Estimates for ideal, clean interfaces

formula	method	remark	work of separation per unit area [J m-2]
Rb₂PtCl₆(100) (Fm-3m) with a LaTe(100) (Fm-3m) overlayer	ML-predicted r²SCAN+rVV10	this method failed a lab check: work of separation	0.31